Surrogate-model predictions for known or invented materials (not first-principles results)

Task: estimate the ML-r²SCAN+rVV10 with HSE06 band edges result for a WSi2(110) contact to single-layer TiS3 (remark: this method failed a lab check).
Answer: electron barrier 0.14 eV

Task: estimate the ML-DFT-r2SCAN result for the (112) SrCaMn2As2H2 surface (space group No. 51).
Answer: ionization energy 3.95 eV

Q: What does an ML model of the study of adsorption in HSE06 (starting from r²SCAN's structures) give for the (11-26) Ba2GaAsO6 surface (space group No. 148)?
A: The adsorption energy of H2O by HSE06 is -0.81 eV.

Q: What does ML-r²SCAN with HSE06's shift give for melt-quenched amorphous Sb0.06Te0.44S0.5 (remark: a learned potential made the glass; this method failed a lab check)?
A: The predicted Tauc gap is 0.73 eV.